According to ML-DFT (PBEsol), CrCo₃Ni₄ intermetallic (space group I4/mmm, No. 139) has a modulus of elasticity in shear of 120 GPa.